Task: estimate the ML-r2SCAN result for CaAgAuIn in Cmcm.
Answer: lowest plasma frequency 4.62 eV

Q: What does ML-r2SCAN give for La2Rh4NiP3 in P-4m2?
A: The elastic constant (C11) is 235 GPa.

Q: What does ML-r2SCAN give for Y$_3$FeB$_7$ in Cmcm, No. 63?
A: The interband ε2 (0.5 eV) is 32.4.

Task: estimate the ML-r2SCAN+rVV10 result for Cs2NaAsS4 in Fddd.
Answer: hole density of states mass 4.9 m_e

Task: estimate the ML-r2SCAN+rVV10 result for Mn$_3$Se$_2$S in Cmc2$_1$, No. 36.
Answer: mean phonon frequency 168 cm-1

Task: estimate the ML-r2SCAN result for Sr$_3$AsO$_6$ in Cmc2$_1$, No. 36.
Answer: vibrational free energy (100 K) 53.8 meV/atom

Q: What does ML-r2SCAN give for Ba$_{12}$Pt$_6$Ag in Im$\bar{3}$, No. 204?
A: The elastic constant (C12) is 15 GPa.

Q: What does ML-r2SCAN give for SrPtIn$_5$ in P4/mmm, No. 123 (remark: probably metallic, and in good metals electrons carry most of the heat)?
A: The minimum lattice thermal conductivity is 0.472 W/(m K).